Machine-learning estimates, not calculations

Ce(001) on YVO4(110) (zircon structure) by ML-r2SCAN+rVV10 (remark: this method failed a lab check: a work of adhesion's change between two substrates) → work of separation 1.7 J/m²
CaF2 (111) with a Ca3AsN (110) overlayer by ML-r2SCAN+rVV10 → work of separation 0.5 J/m²
XeF4 (10-2) with a rhombohedral CuAlO2 (01-12) overlayer by ML-r2SCAN+rVV10 → work of separation 1.5 J/m²
R-3m PtCoO2(0001) on Fm-3m NdSb(100) by ML-r2SCAN+rVV10 → work of separation 3.8 J/m²
tetragonal BaTiO3 (100) with a Bi2O2Se (112) overlayer by ML-r2SCAN+rVV10 → work of separation 0.8 J/m²
ZrSi2 (001)–Sb (0001) interface by ML-r2SCAN+rVV10 (remark: this method has passed no lab check, and failed one on pairs that react) → work of separation 0.8 J/m²
Fm-3m Co2MnSi(111) on Pnma ZrGe(001) by ML-r2SCAN+rVV10 → work of separation 4.1 J/m²
Pm-3m HfRu(110) on P-4m2 Ga2AsP(100) [zincblende (110)] by ML-r2SCAN+rVV10 (remark: this method failed a lab check: work of separation) → work of separation 2.8 J/m²
Sc(0001) on HfO2(111) (baddeleyite structure) by ML-r2SCAN+rVV10 (remark: this method failed a lab check: a work of adhesion's change between two substrates) → work of separation 2.1 J/m²
BaMg2Bi2 (10-11) with a cubic La2O3 (110) overlayer by ML-r2SCAN+rVV10 → work of separation 1 J/m²
HoNiSb (110) with a MnPt (110) overlayer by ML-r2SCAN+rVV10 (remark: this method failed a lab check: work of separation) → work of separation 2.7 J/m²
CaHCl (001) with a LaSn3 (110) overlayer by ML-r2SCAN+rVV10 (remark: this method failed a lab check: work of separation) → work of separation 0.3 J/m²
Ca (100) with a W2B (101) overlayer by ML-r2SCAN+rVV10 → work of separation 2.3 J/m²
Li(110) on Sc-ended ScB2(0001) (aluminium diboride structure) by ML-r2SCAN+rVV10 (remark: this method has passed no lab check, and failed one on pairs that react) → work of separation 1.6 J/m²
Be (10-10) with a Ta (110) overlayer by ML-r2SCAN+rVV10 → work of separation 4.8 J/m²
Cmcm Nb2B3(111) on Fm-3m Au(110) by ML-r2SCAN+rVV10 → work of separation 3 J/m²
Ni3Sn4 (20-1) with an Au (100) overlayer by ML-r2SCAN+rVV10 → work of separation 2.2 J/m²
Li-terminated LiAlO2 (101)–Re (0001) interface by ML-r2SCAN+rVV10 (remark: this method failed a lab check: a work of adhesion's change between two substrates) → work of separation 0.7 J/m²
RuSb2 (101) with a ScSb (100) overlayer by ML-r2SCAN+rVV10 (remark: this method failed a lab check: work of separation) → work of separation 1.3 J/m²
Nb3Pt (100) with a NbP (001) overlayer by ML-r2SCAN+rVV10 → work of separation 4.8 J/m²
Im-3m Cr(110) on Pm-3m TmIn3(110) by ML-r2SCAN+rVV10 → work of separation 2.6 J/m²
Mo3B2 (100) with a TbAs (100) overlayer by ML-r2SCAN+rVV10 → work of separation 2.5 J/m²
Pnma Ni3B(010) on Fddd Ag2SO4(001) by ML-r2SCAN+rVV10 (remark: this method failed a lab check: work of separation) → work of separation 2 J/m²
Mg2NF (001) with a NdCd (110) overlayer by ML-r2SCAN+rVV10 (remark: this method failed a lab check: work of separation) → work of separation 1.1 J/m²